## a-ScNbO4/Si3Ge interface
ML-r2SCAN with hybrid band edges results
remark: a learned potential made the glass; this method failed a lab check
electron injection barrier: 0.7 eV

## B2K3Nb3O12 (space group P-62m), (10-10) slab, from the bulk band edges
ML-hybrid DFT (HSE06) results
ionization energy: 8.0 eV

## AlCe6InSb2Zr6 (space group Pm-3)
ML-DFT (r2SCAN) results
K_0: 66 GPa

## tin silicide Sn7Si25 (space group P1), aluminum at the tin position
ML-hybrid DFT (HSE06) results
remark: further charges may be stable
(0/1−) charge transition level above the VBM: 0.0 eV

## Zr3Au–AlN(10-10) interface
ML-r2SCAN with HSE06 band edges results
remark: this method failed a lab check
φ_Bn: 2.4 eV

## Ca0.5Sr0.5ZrO3–NaSb0.5Ta0.5O3 heterointerface on SrZrO3(001)
an ML model of a dielectric-dependent hybrid + spin-orbit coupling results
remark: this method failed a lab check
valence-band edge of the first layer above that of the second layer: -0.2 eV

## amorphous SiO2/HfO2 interface with 10.9×10¹⁴ cations per cm² (50% Ga, 50% Nb) added as an oxide layer
ML-DFT (r2SCAN) results
remark: a learned potential made the glass; this method failed a lab check; the HfO2 is largely crystalline
ΔV_T: 0.00 V

## Bi3P2S8 (space group P-3m1)
ML-r2SCAN+rVV10 results
E_f: -0.3 eV per atom

## strontium titanium fluoride SrTiF6 (space group R-3)
ML-DFT (r2SCAN) results
valence-band hole effective mass: 15 m_0

## CuTe–Ge(110) interface
ML-DFT (r2SCAN) results
interface energy E_int: 0.5 J m⁻²

## technetium iridium antimonide TcIrSb (space group F-43m)
ML-DFT (r2SCAN) results
estimated band-gap energy: 0.0 eV

## Pt-In-Al compound Pt2InAl (space group Fm-3m), (210) slab
ML-DFT (r2SCAN) results
work function φ: 4.6 eV

## Al3Cu3Pt6Si (space group F-43m)
ML-DFT (r2SCAN) results
E_f: -0.7 eV per atom

## rubidium calcium cadmium fluoride Rb2CaCdF6 (space group P4/nbm)
ML-DFT (r2SCAN) results
conduction-band effective mass: 0.6 m_0

## rubidium vanadium oxide Rb2V4O9 (space group P4_2/m), neutral missing oxygen atom, O-rich regime
ML-r2SCAN+U results
formation energy E_f: 4.4 eV

## hexagonal NbGe2(0001) on top of tetragonal SnO(001)
ML-r2SCAN+rVV10 with HSE06 band edges results
remark: this method failed a lab check
φ_Bn: -0.2 eV

## BiMg6O25Sb7 (space group P-1), antimony interstitial
ML-r2SCAN with HSE06 band edges results
remark: further charges may be stable
(1+/0) charge transition level above the VBM: 3.4 eV

## calcium silver uranium telluride Ca2Ag2UTe5 (space group C2/m)
ML-r2SCAN+rVV10 results
conduction-band effective mass: 4 m_0

## chromium tungsten fluoride CrWF6 (space group R-3), (21-34) slab, from the bulk band edges
ML-hybrid DFT (HSE06) results
ionization energy: 6.5 eV

## Ta-Ti-Co-Rh compound TaTi3Co2Rh2 (space group P-1)
ML-DFT (r2SCAN) results
E_f: -0.5 eV per atom

## GaGeTe glass (atomic ratio Ga:Ge:Te = 17:34:49)
ML-r2SCAN+rVV10 results
remark: a learned potential made the glass
energy of formation ΔE_f: -0.1 eV per atom

## V5Nb4W (space group P4/mmm)
ML-DFT (r2SCAN) results
E_f: 0.0 eV per atom

## Bi2F2Rb2S3 (space group C2/m), neutral missing fluorine atom, F-rich regime
ML-DFT (r2SCAN) results
formation energy E_f: 4.5 eV

## La-Sc-Pd compound La2ScPd9 (space group P4/mmm)
ML-DFT (r2SCAN) results
K_0: 130 GPa

## amorphous Al43Si23Hf22Lu12 oxide
ML-DFT (r2SCAN) results
remark: a learned potential made the glass
ε_s: 10

## Ca–Hf–O glass (39.5 at.% Ca, 7 at.% Hf and 53.5 at.% O)
ML-r2SCAN+rVV10 results
remark: a learned potential made the glass
Young's modulus E: 78 GPa

## zinc tungsten nitride Zn3WN4 (space group Pmn2_1), carbon at the nitrogen position
ML-hybrid DFT (HSE06) results
remark: further charges may be stable
(0/1−) charge transition level above the VBM: 1.0 eV

## Si–B–Ca–Y–O glass (25.2 at.% Si, 6.4 at.% B, 2.5 at.% Ca, 1.4 at.% Y and 64.5 at.% O)
ML-DFT (r2SCAN) results
remark: a learned potential made the glass
ε_s: 4.8

## BBa2F11Mn (space group C2/c)
ML-DFT (r2SCAN) results
modulus of elasticity in shear: 16 GPa

## Ca-Au-Ga compound Ca2Au7Ga (space group P-4m2), (001) slab
ML-DFT (r2SCAN) results
surface formation energy: 0.8 J m⁻²

## Ce3PS7Se2Y6 (space group C2/m)
ML-DFT (PBEsol) results
room-temperature resistivity: 28 μΩ cm

## Zr-Ni-Ga compound ZrNiGa (space group P-62m), (10-10) slab
ML-DFT (r2SCAN) results
work function φ: 4.0 eV